Surrogate-model predictions

{"compound": "bixbyite In2O3", "space_group": "Ia-3", "system": "Ge on In's site next to Ni on In's site", "method": "surrogate HSE06", "pairing energy for Ge_In^{+1} + Ni_In^{-1} ⇌ (Ge_In-Ni_In)^{0} (positive means attraction) [eV]": 0.39}
{"compound": "wurtzite AlN", "space_group": "P63mc", "system": "Ca on Al's site next to Ni on Al's site", "method": "estimated HSE06", "pairing energy for neutral pair from neutral constituents (positive means attraction) [eV]": 0.55}
{"compound": "c-Si", "system": "F–Ag defect pair (F_i–Ag_Si)", "method": "ML-HSE06", "pairing energy for neutral pair from neutral constituents (positive means attraction) [eV]": 1.47}
{"compound": "periclase (MgO)", "system": "Re–F defect pair (Re_Mg–F_O)", "method": "ML-estimated HSE06", "remark": "shallow levels aren't counted", "(+1/+2) level relative to the valence band maximum [eV]": 4.2}
{"compound": "CuAu-I ordered In0.5Ga0.5As", "space_group": "P-4m2", "system": "S–Li defect pair (S_As–Li_In), ordered arrangement of the alloy atoms", "method": "surrogate HSE06", "pairing energy for neutral pair from neutral constituents (positive means attraction) [eV]": 1.38}
{"compound": "N2OSi2", "space_group": "Cmc2_1", "system": "P–Nb defect pair (P_Si–Nb_Si)", "method": "ML-estimated HSE06", "pairing energy for Nb_Si^{-1} + P_Si^{-3} ⇌ (Nb_Si-P_Si)^{-4} (positive means attraction) [eV]": -0.59}
{"compound": "β-Ga2O3", "space_group": "C2/m", "system": "Y–K defect pair (Y_Ga–K_Ga)", "method": "ML-HSE06", "remark": "shallow levels aren't counted", "(−2/−1) level's depth below the conduction band minimum [eV]": 2.57}
{"compound": "β-N4Si3", "system": "vacancy-mediated C diffusion on the N sublattice, +2 charge state", "method": "surrogate r²SCAN", "migration barrier [eV]": 4.08}
{"compound": "monoclinic O2Zr", "system": "vacancy-mediated Cl diffusion on the O sublattice, -1 charge state", "method": "estimated r²SCAN", "migration barrier [eV]": 2.93}
{"compound": "alpha-quartz O2Si", "space_group": "P3_221", "system": "Fe–F defect pair (Fe_i–F_O)", "method": "surrogate HSE06", "pairing energy for F_O^{+1} + Fe_i^{+2} ⇌ (F_O-Fe_i)^{+3} (positive means attraction) [eV]": -1.93}
{"compound": "Al2O3", "space_group": "R-3c", "system": "S migration by the interstitial mechanism, corundum, charge 0", "method": "ML-r²SCAN", "migration barrier [eV]": 1.5}
{"compound": "zinc-blende AsGa", "space_group": "F-43m", "system": "vanadium interstitial neighboring Ga-site Hf", "method": "ML-HSE06", "pairing energy for Hf_Ga^{+1} + vanadium_i^{+2} ⇌ (Hf_Ga-vanadium_i)^{+3} (positive means attraction) [eV]": -0.44}
{"compound": "hexagonal GaN", "system": "Sr–Al defect pair (Sr_Ga–Al_Ga)", "method": "estimated HSE06", "pairing energy for Al_Ga^{0} + Sr_Ga^{-1} ⇌ (Al_Ga-Sr_Ga)^{-1} (positive means attraction) [eV]": 0.08}
{"compound": "m-HfO2", "system": "vanadium interstitial neighboring Hf-site W", "method": "ML-predicted HSE06", "pairing energy for W_Hf^{+2} + vanadium_i^{+2} ⇌ (W_Hf-vanadium_i)^{+4} (positive means attraction) [eV]": -0.63}
{"compound": "zinc-blende AsB", "system": "vacancy-mediated Ca diffusion on the B sublattice, -2 charge state", "method": "surrogate HSE06", "migration barrier [eV]": 3.91}
{"compound": "wurtzite ZnO", "space_group": "P63mc", "system": "As on O's site next to Sb on Zn's site", "method": "surrogate HSE06", "pairing energy for As_O^{0} + Sb_Zn^{+2} ⇌ (As_O-Sb_Zn)^{+2} (positive means attraction) [eV]": 2.05}
{"compound": "3C-CSi", "system": "Ru_i diffusion, +1 charge state", "method": "ML-estimated r²SCAN", "migration barrier [eV]": 2.15}
{"compound": "InGaZnO4", "space_group": "P2/m", "system": "Be on In's site next to N on O's site, an ordered alloy", "method": "ML-HSE06", "pairing energy for Be_In^{-1} + N_O^{+4} ⇌ (Be_In-N_O)^{+3} (positive means attraction) [eV]": 2.73}
{"compound": "molybdenite (MoS2)", "space_group": "P6_3/mmc", "system": "Cl–vacancy defect pair (Cl_i–V_Mo)", "method": "ML-predicted HSE06", "remark": "shallow levels aren't counted", "(−1/0) level relative to the valence band maximum [eV]": 0.42}
{"compound": "cubic Sc2O3", "space_group": "Ia-3", "system": "As on O's site next to C on O's site", "method": "ML-estimated HSE06", "remark": "shallow levels aren't counted", "(+3/+5) level relative to the valence band maximum [eV]": 2.39}
{"compound": "diamond-cubic Ge", "system": "S–Nb defect pair (S_Ge–Nb_Ge)", "method": "ML-estimated HSE06", "pairing energy for Nb_Ge^{+1} + S_Ge^{0} + e⁻ ⇌ (Nb_Ge-S_Ge)^{0} (positive means attraction) [eV]": 1.33}
{"compound": "bixbyite O3Y2", "system": "vacancy-mediated Sr diffusion on the Y sublattice, -4 charge state", "method": "ML-estimated HSE06", "migration barrier [eV]": 2.64}
{"compound": "zinc-blende SZn", "space_group": "F-43m", "system": "Ti–Nb defect pair (Ti_Zn–Nb_Zn)", "method": "ML-HSE06", "pairing energy for Nb_Zn^{0} + Ti_Zn^{0} ⇌ (Nb_Zn-Ti_Zn)^{0} (positive means attraction) [eV]": 0.29}
{"compound": "rutile O2Ti", "system": "P_i diffusion, -1 charge state", "method": "surrogate r²SCAN", "migration barrier [eV]": 1.3}